Machine-learning estimates, not calculations

## anatase TiO2 (I41/amd), nearest-neighbor Hf_Ti–Mn_i pair
ML-estimated HSE06 results
remark: shallow levels aren't counted
ε(+/0) − E_v: 3.24 eV

## monoclinic HfO2 (P21/c), Sn on Hf's site next to interstitial Fe
ML-HSE06 results
remark: shallow levels aren't counted
ε(4+/3+) − E_v: 0.77 eV

## 3C-SiC (F-43m), O on C's site next to Ta on C's site
ML-estimated HSE06 results
remark: shallow levels aren't counted
ε(3+/+) − E_v: 1.16 eV

## quartz (SiO2) (P3221), nearest-neighbor Re_Si–Va_Si pair
surrogate HSE06 results
remark: shallow levels aren't counted
ε(2-/3-) − E_v: 5.85 eV